GeNb2O7 in C2/c | ML-r2SCAN+rVV10 | predicted band gap 3.00 eV
LaScO₃(TeO₃) in P1̄, (001) facet | ML-r2SCAN | surface energy 0.90 J/m²
Hf(0001) deposited on Y₂Si₂O₇(111) (thortveitite type) | ML-r2SCAN+rVV10 with HSE06 band edges | electron barrier 1.69 eV
TaNi2Co in Cmcm | ML-r2SCAN | formation energy -0.25 eV per atom
β-Al1.5Ga0.5O3/β-Ga2O3 on β-In0.25Ga1.75O3(−201) | an ML model of a dielectric-dependent hybrid with spin–orbit coupling (remark: this method failed a lab check) | hole barrier from the first layer into the second -0.31 eV
AlBi5As6P3O23 in P-1 | ML-r2SCAN+rVV10 | hole mass 5.1 m_e
SiGe (Ge fraction 0.8125)/SiSn (Sn fraction 0.125) heterostructure, strained to Si₀.₇₅Ge₀.₂₅ (001) | ML-HSE06 with spin–orbit coupling (remark: this method failed a lab check) | hole barrier from the first layer into the second 0.36 eV
Na₂PoBr₆ in P3̄1m | ML-r2SCAN+rVV10 | hole mass 2.84 m_e
amorphous barium zirconium oxide (Ba₀.₈₂Zr₀.₁₈O₁.₁₈) | ML-r2SCAN+rVV10 (remark: a learned potential made the glass) | Young's modulus 43.9 GPa
Pm3̄m ScPd₃(110) contact to P4̄m2 AlInAs₂(100) [zincblende (110)] | ML-r2SCAN+rVV10 with HSE06 band edges (remark: this method failed a lab check) | electron barrier 0.77 eV
amorphous aluminum yttrium phosphorus oxide (Y/(Al+Y+P) = 0.21, P/(Al+Y+P) = 0.05) | ML-r2SCAN (remark: a learned potential made the glass) | static dielectric constant 10.1
Be₂Ge₃O₈ in C2/m, at 300 K | ML-r2SCAN | isotopically pure lattice thermal conductivity 32 W/(m K)
a-HfO₂ with a crystalline V₃Al metal gate | ML-r2SCAN (remark: a learned potential made the glass; this method failed a lab check) | effective work function 3.78 eV
amorphous aluminum silicon yttrium oxide (Si/(Al+Si+Y) = 0.25, Y/(Al+Si+Y) = 0.17) | ML-r2SCAN (remark: a learned potential made the glass) | formation energy -3.19 eV/atom
Fr₂NaNbBr₆ in P4/nbm | ML-r2SCAN+U+rVV10 | mean electron effective mass 4.0 electron masses
stack with a mixed oxide of thorium (75%) and gallium (25%) between amorphous SiO₂ and amorphous HfO₂ | ML-r2SCAN (remark: a learned potential made the glass; this method failed a lab check; the HfO2 is largely crystalline) | threshold shift -0.291 V
BaAl21In9O46 in R-3 | ML-GW (G0W0 from r2SCAN) | predicted band gap 5.91 eV
HgMgSe (Hg fraction 0.3125)/GaAsSb (Sb fraction 0.125) heterostructure, strained to InP (001) | ML-HSE06 with spin–orbit coupling (remark: this method failed a lab check) | hole barrier from the first layer into the second -1.26 eV
single-layer WSi₂N₄ contacted by Sn(100) | ML-r2SCAN+rVV10 | unrelaxed work of separation 0.33 J/m²
LiSc8V6 in R-3 | ML-r2SCAN | bulk modulus 60 GPa
BiPO₄(010) surface in C2/c | ML-r2SCAN | ionization potential 7.48 eV
Au(HF2)F4 in C2 | ML-r2SCAN+rVV10 | predicted band gap 1.98 eV
Rb2CaPaSe4 in P2/m | ML-r2SCAN | electronic permittivity by r2SCAN 4.72
film of P4̄m2 InGaAs₂(112) [zincblende (110)] on Fm3̄m MgS(100) | ML-r2SCAN+rVV10 with HSE06 band edges | valence offset (film less substrate) 1.48 eV
Pm3̄m PbTiO₃(100)/I4̄ InPS₄(100) | ML-r2SCAN+rVV10 (remark: this method failed a lab check) | work of separation 0.29 J/m²
CaMgSrF₆ in Pmmm | ML-HSE06 | predicted band gap 9.15 eV
AcGa2Al(BO3)4 in C2, Al and Ga on each other's sites, charge: 0 | ML-r2SCAN | energy to exchange two nearby atoms -0.13 eV
KCa₄Ge₅ in Cmcm | ML-PBEsol | shear modulus 24.0 GPa
Hf6Nb10Si3Ag9B12 in P63/mmc, (21-31) surface | ML-r2SCAN | work function 4.19 eV
Sc(TeO₃)F in Pnna | ML-r2SCAN | mean lattice thermal conductivity with one isotope of each element at 300 K by the Boltzmann equation in r2SCAN 2.49 W/(m K)
Tl₂CaHfTe₄ in I4̄2m | ML-HSEsol | predicted band gap 1.83 eV
Sn₂Sb₂Se₅ in Pnma | ML-r2SCAN+rVV10 | mean electron effective mass 0.33 electron masses